Estimated by a model fitted to DFT

crystal; space group; system; method; remark; result
HfO2; Pca21; Sn on Hf's site next to interstitial O; ML-predicted HSE06; shallow levels aren't counted; +2/0 ionization level above the VBM 0.98 eV
β-Si3N4; -; complex of the Be_Si substitutional defect and substitutional P on the Si site at nearest-neighbour separation; ML-HSE06; shallow levels aren't counted; transition level above valence band (+1/0) 0.06 eV
bulk 2H-MoS2; -; Na in place of one Mo atom paired with Se in place of one S atom; surrogate HSE06; shallow levels aren't counted; -1/-2 level, VBM-referenced 0.76 eV
tetragonal GeO2; -; nearest-neighbour pair of one H atom in an interstitial position and Mn at a site normally held by Ge; ML-estimated HSE06; shallow levels aren't counted; +1/0 level relative to the VBM 1.83 eV
wurtzite AlN; P63mc; nearest-neighbour pair of a vacant Al site and substitutional As on the N site; ML-estimated HSE06; shallow levels aren't counted; location of ε(+1/0) above the valence band edge 2.29 eV
4H-SiC; -; nearest-neighbour pair of one Cd atom in place of a host Si atom and the Ge_Si substitutional defect; ML-HSE06; shallow levels aren't counted; transition level above valence band (0/-1) 0.63 eV
α-Al2O3; -; Li on Al's site next to interstitial O; ML-HSE06; shallow levels aren't counted; thermodynamic charge transition level (+2/+1) from the valence band 0.44 eV
hafnon, HfSiO4; -; H_i interstitial beside substitutional iron on the silicon sublattice; ML-predicted HSE06; shallow levels aren't counted; +2/+1 charge-state transition energy above the VBM 0.5 eV
α-quartz SiO2; P3221; Cu on the Si site next to Te at an O site; ML-HSE06; shallow levels aren't counted; position of the -1/-2 level above the VBM 5.5 eV
wurtzite GaN; -; nearest-neighbour pair of the Ti-on-Ga substitution and K at a site normally held by Ga; ML-HSE06; shallow levels aren't counted; transition level above valence band (+1/0) 0.7 eV
monoclinic ZrO2; -; Ga replacing a Zr atom next to W substituting for Zr; ML-HSE06; shallow levels aren't counted; position of the +1/0 level above the VBM 3.24 eV
β-Ga2O3; -; V_O vacancy next to a Na atom at an interstitial site; ML-predicted HSE06; shallow levels aren't counted; energy of the +3/+1 transition above the valence band top 2.4 eV